# Approximate values from a learned model for real and hypothetical materials

Tm2O3 (space group Ia-3) by ML-r2SCAN -> αe 1.75
Cr2TiO8 (space group Pmn21) by ML-r2SCAN -> αe 3.47
Os2KRb3O8 (space group P-3m1) by ML-r2SCAN -> αe 10.8
Y4Ra3O9 (space group R32) by ML-r2SCAN -> αe 2.86
Mg4V2O9 (space group P21) by ML-r2SCAN -> αe 7.7
In4GeS8 (space group R3m) by ML-r2SCAN -> αe 0.54
Ti2Sr3O7 (space group Imm2) by ML-r2SCAN -> αe 2.97
CaZn(AsO4)F (space group Pc) by ML-r2SCAN -> αe 2.56
Sr4Zn2TeP10N20 (space group P-1) by ML-r2SCAN -> αe 2.96
La7Mg3Si6N3O21 (space group R3) by ML-r2SCAN -> αe 5.4
Tl3VCu2As4H6O16 (space group Cm) by ML-r2SCAN -> αe 11.9
sodium orthoplumbate (Na4PbO4) (space group P-1) by ML-r2SCAN -> αe 2.03
GaYP2S8 (space group P222) by ML-r2SCAN+rVV10 and r2SCAN -> αe 2.99
RbCdN3O6 (space group R3) by ML-r2SCAN -> αe 14.7
Ga8In7AlSb16 (space group I-42d) by ML-r2SCAN+rVV10 and r2SCAN -> αe 0.0316
scandium chloride (ScCl3) (space group P63/m) by ML-r2SCAN+rVV10 and r2SCAN -> αe 5.9